Neural-network predictions:

Calculations on CsNaBr2 (space group P4/nmm) with ML-r2SCAN+rVV10 (remark: without LO-TO splitting) yield a highest Γ-point phonon frequency of 187 cm-1.
With ML-BEEF-vdW, we obtain for Sr2Co7Al12 (space group P-6) an estimated electronic band gap of 0.0 eV.
With ML-r2SCAN, we obtain for amorphous Al₀.₃₈Sn₀.₃₅Si₀.₁₇B₀.₁Ox (remark: a learned potential made the glass) a static dielectric constant ε0 of 9.
Calculations on the (111) surface of Cu6CsO8 (space group Fm-3m) with an ML model of the study of adsorption in HSE06+D4 (starting from r2SCAN's structures) yield an OH adsorption energy (HSE06+D4) of 1.1 eV.